Approximate values from a learned model for real and hypothetical materials.

When Ba1 F6 Te1 (C2, No. 5) is calculated with ML-r²SCAN, the predicted band gap volume deformation potential is 0.38 eV.

When Fe1 Mn3 O5 (P2₁/m, No. 11) is calculated with ML-r2SCAN+U, the predicted band gap volume deformation potential is 1.32 eV.

We ran ML-r2SCAN+U on Ca2ReO4 (Pbca) and found that its predicted band gap volume deformation potential is 1.22 eV.

When In2 O7 P2 (P2₁/c, No. 14) is calculated with ML-r²SCAN, the predicted band gap volume deformation potential is 2.15 eV.

When Bi1 La1 O6 Sr2 (I4/mcm, No. 140) is calculated with ML-r²SCAN, the predicted band gap volume deformation potential is -4.61 eV.

We ran ML-r2SCAN+U on Li2 O2 Pb1 (P-3m1, No. 164) and found that its predicted band gap volume deformation potential is 0.39 eV.

We ran ML-r2SCAN+U on F3 Fr2 Ga1 O4 S1 (P2₁/c, No. 14) and found that its predicted band gap volume deformation potential is -4.42 eV.

When As16 Ga3 Ge6 Li3 Te6 (C2, No. 5) is calculated with ML-r²SCAN, the predicted band gap volume deformation potential is 0.93 eV.